Machine-learning estimates, not calculations

Task: estimate the surrogate r2SCAN+rVV10 result for bcc W(111)/cubic SrMg(111).
Answer: work of separation 2.73 J/m2

Task: estimate the surrogate r2SCAN+rVV10 result for cubic TiIr3(100)/cubic PbSe(111) (remark: this method failed a lab check: work of separation).
Answer: work of separation 1.73 J/m2

Task: estimate the surrogate r2SCAN+rVV10 result for cubic PbSe(110)/cubic Cs2GeF6(111).
Answer: work of separation 0.2 J/m2

Q: What does surrogate r2SCAN+rVV10 give for fcc Ag(100)/tetragonal AlGaAs2(112) [zincblende (110)] (remark: this method failed a lab check: work of separation)?
A: The work of separation is 1.17 J/m2.

Task: estimate the surrogate r2SCAN+rVV10 result for fcc Au(110)/L21 Co2FeAl(100).
Answer: work of separation 3.43 J/m2

Q: What does surrogate r2SCAN+rVV10 give for I-4 Ni3P(101) on P2/c YTaO4(010) (remark: this method failed a lab check: work of separation)?
A: The work of separation is 0.86 J/m2.

Q: What does surrogate r2SCAN+rVV10 give for Pnma GeSe(001) on I-42d CuGaS2(110)?
A: The work of separation is 0.49 J/m2.

Q: What does surrogate r2SCAN+rVV10 give for monoclinic PbTi3O7(001)/monoclinic Ag2SiS3(10-1)?
A: The work of separation is 0.47 J/m2.